Formula	Space group	Functional	Mean linear thermal expansion coefficient at 300 K from r2SCAN [×10⁻⁶ K⁻¹]
Al₄PtC₄	#186	ML-r2SCAN, quasi-harmonic to first order	5.1